Neural-network predictions for possibly hypothetical materials.

When the point defect V(In) in orthorhombic AlInS3 [Cmc21] (in the growth that favours it most) is calculated with ML-r²SCAN+rVV10 with HSE06 band edges (remark: further charges may be stable), the defect formation enthalpy with the Fermi energy at midgap is 2.17 eV. When cubic TbTe(100)/tetragonal LaOF(001) is calculated with ML-r²SCAN+rVV10 (remark: this method failed a lab check), the separation work is 0.95 J m⁻². We ran ML-r²SCAN+rVV10 with HSE06 band edges on a TiAl(101) coating on scheelite-type SrMoO4(001) and found that its n-type Schottky barrier height is 0.60 eV. When monoclinic LuAl3O6 [C2/c] is calculated with ML-r²SCAN+U, with HSE06's ε∞, the static dielectric constant is 10.8. We ran ML-r²SCAN on monoclinic ScTi2TaN4 [P2/m] and found that its modulus of rigidity (G) is 187 GPa. We ran ML-r²SCAN on non-crystalline Hf0.67Sr0.17Si0.16O1.83 (remark: a learned potential made the glass) and found that its static dielectric constant ε0 is 14.6. When amorphous As31Ge15Si5Te43Se6 is calculated with an ML model of a learned potential, the density (d) is 4.93 g cm⁻³. When the tetragonal TiAl(001)/orthorhombic InGaN2(100) [wurtzite (11-20)] contact is calculated with ML-r²SCAN+rVV10 with HSE06 band edges (remark: this method failed a lab check), the n-type Schottky barrier height is -0.30 eV. We ran an ML model of the study of adsorption in HSE06 (starting from r²SCAN's structures) on the (100) surface of AgPd2ScLa2 [P-4m2] and found that its NH3 adsorption energy (HSE06) is -0.86 eV. When Tl(0001) on KMgF3(110) (cubic perovskite structure) is calculated with ML-r²SCAN+rVV10 with HSE06 band edges, the n-type Schottky barrier height is 2.87 eV. When the hexagonal Y3MnGa3Ge2(10-10) surface [P-62m] is calculated with ML-r²SCAN, the surface energy per unit area is 1.19 J m⁻². We ran ML-r²SCAN on tetragonal CaFeAsBr [P4/nmm] and found that its bulk modulus B is 42.6 GPa.